Machine-learning estimates, not calculations

At the ML-r2SCAN+rVV10 level, a Ni3P (110) (I-4)/Bi2Se3 (0001) (R-3m) junction (remark: this method failed a lab check: work of separation) shows an ideal work of separation of 0.86 J m-2.
According to ML-r2SCAN+rVV10, a NbRh3 (110) (Pm-3m)/Ti6Ge5 (010) (Ibam) junction has an ideal work of separation of 4.97 J m-2.
At the ML-r2SCAN+rVV10 level, a Pd4Se (100) (P-421c)/WC (11-20) (P-6m2) junction shows an ideal work of separation of 4.61 J m-2.
At the ML-r2SCAN+rVV10 level, a ScPt3 (110) (Pm-3m)/Ta3Al2C (110) (P4132) junction shows an ideal work of separation of 5.21 J m-2.